{"formula": "strontium silver antimonide (Sr₄Ag₃Sb)", "sg": "Pmm2, No. 25", "xc": "ML-r²SCAN", "Debye temperature [K]": 187}